Estimates from a network trained on simulations for possibly hypothetical materials (not calculations):

Compound, Space group, Method, Wavenumber of the most intense infrared band [cm⁻¹]
BaSc2Se4, Pnma, ML-r2SCAN+rVV10 and r2SCAN, 185
IrI2Cl, Fm-3m, ML-r2SCAN+rVV10 and r2SCAN, 204
Sr3AlAs3, Cmce, ML-r2SCAN+rVV10 and r2SCAN, 293
Gd12HfMg9ZrO31, P-31c, ML-r2SCAN and HSE06, 300
AgMgAsO4, I-4, ML-r2SCAN meta-GGA, 810
CaSc2O4, Pnma, ML-r2SCAN meta-GGA, 310
Sm3CuSnS7, P6_3, ML-r2SCAN meta-GGA, 212
Dy3WO6(GaO3), P6_3, ML-r2SCAN meta-GGA, 476